Calculated results with some random noise added

Compound & Space group & System & Functional & Remark & Result \\
\hline
wurtzite GaN & No. 186 & defect pair of a germanium-on-gallium substitution and an arsenic-on-nitrogen substitution & approximate HSE & - & Eb for neutral defects (isolated defects minus complex) 0.51 eV \\
orthorhombic HfO₂ & No. 29 & defect pair of a vacant hafnium site and a silicon-on-hafnium substitution & approximate HSE & the host may rearrange around Si_Hf–v_Hf(-2); v_Hf can rearrange into a lower defect & Eb for (Si_Hf–Va_Hf)′′ formed from Si_Hf× + Va_Hf′′ (isolated defects minus complex) 1.44 eV \\
α-Al₂O₃ & - & defect pair of a vacant oxygen site and a magnesium-on-aluminum substitution & approximate HSE & - & Eb for (Mg_Al–Va_O)′ formed from Mg_Al′ + Va_O× (isolated defects minus complex) -0.2 eV \\
4H-SiC & - & defect pair of a chlorine-on-carbon substitution and carbon on the silicon site & approximate HSE & C_Si–Cl_C can rearrange into a lower defect & Eb for (C_Si–Cl_C)••• formed from C_Si× + Cl_C••• (isolated defects minus complex) 1.52 eV \\
diamond cubic Si & No. 227 & defect pair of a substitutional selenium atom and a substitutional nitrogen atom & approximate HSE & - & Eb for neutral defects (isolated defects minus complex) 2.2 eV \\
monoclinic ZrO2 & P21/c & N on O's site next to N on O's site & approximate HSE & - & Eb for (N_O–N_O)•••• formed from N_O•• + N_O•• (isolated defects minus complex) 2.84 eV \\